To the reader: each result here is what a machine-learned model estimates the named functional would give, not a calculation or measurement. Some random noise has been added.

Our ML-estimated HSE06 estimate of the binding energy (separated minus paired, all defects neutral) for one Zn atom in place of a host Ge atom immediately neighbouring Sb at a site normally held by Si in SiGe, ordered as zinc blende (the real alloy is random) is 1.5 eV.
The ML-estimated r2SCAN result for the relaxed separation work (lower of the values for leaving the impurity on the film or on the substrate) of In(101) on Co2Si-type Ni2Si(210) with 3.2e14 atoms/cm² of S where the two meet (remark: not checked against measurements) is 1.2 J/m².
Checked the ML-estimated r2SCAN work of separation for the Y(0001)/polar orthorhombic hafnia-type HfO2(210) interface with 7.0 atoms of Si per square nanometre (remark: not checked against measurements) and got 2.2 J/m2.
The ML-estimated r2SCAN prediction for the best-site segregation energy (interface minus semiconductor interior) of the Cu_i defect at the buried interface of Na-covered SiGe(001) (remark: an idealized interface) is about -1.1 eV.
If you need the defect-defect binding energy for a complex of an interstitial vanadium atom and the O_F substitutional defect at nearest-neighbour separation in fluorite CaF2 (remark: all defects neutral), ML-estimated HSE06 gives 6.65 eV.
For the interface segregation energy (referenced to the dopant inside the semiconductor, negative if the best interface site attracts it) of the amorphous HfTiO4/Si(001) interface with an extra Li atom between lattice sites (remark: an idealized interface; a learned potential made the glass), ML-estimated r2SCAN yields -1.9 eV.
The ML-estimated r2SCAN number for the relaxed interfacial work of separation of an overlayer of CuAu(101) on monoclinic tungsten trioxide-type WO3(001) with N at 11.1 atoms per nm² at the buried interface (remark: not checked against measurements) is about 0.0 J/m2.
Going by ML-estimated r2SCAN, the segregation energy (energy change on moving the dopant from inside the semiconductor to its most stable interface site) for the Ta3Sn/Si(110) heterointerface hosting one S atom in place of a host Si atom (remark: an idealized interface) should be -2.5 eV.
Using ML-estimated r2SCAN+rVV10, we find that the work of separation after relaxation for a layer of Ga(010) on a substrate of FeSi-type CoSi(001) with F at a coverage of 1/2 ML sandwiched between them (remark: this method has passed no lab check, and failed one on pairs that react) is about 2.0 J/m2.
The ML-estimated r2SCAN result for the relaxed work of separation (impurity left on the energetically preferred surface) of an overlayer of Sn(100) on Ti-ended Mn5Si3-type Ti5Si3(0001) with 2.8 atoms/nm² of F at the buried interface (remark: not checked against measurements) is 1.4 J/m2.
For the interface between NiAl(110) and Co2Si-type Ni2Si(210) containing an amount of Cl equivalent to 0.14 ML (remark: not checked against measurements), the relaxed adhesion energy (work per area to split the interface, minimized over which surface keeps the impurity) expected from ML-estimated r2SCAN is 0.8 J/m².
The defect-pair binding energy that ML-estimated HSE06 assigns to interstitial Cl directly beside one N atom in place of a host O atom in SnO (remark: all defects neutral) is about 0.5 eV.
System: ErBi on Si(111) with Ga at a site normally held by Si at the interface (remark: an idealized interface); functional: ML-estimated r2SCAN; segregation energy (negative when the best interface site is more stable than a site inside the semiconductor): -0.1 eV.
The ML-estimated r2SCAN functional places the minimum segregation energy (interface minus semiconductor interior, at the most favourable site) for vanadium at an interstitial site sitting between the Yb3Ge5 film and the Si(111) surface (remark: an idealized interface) at -1.0 eV.
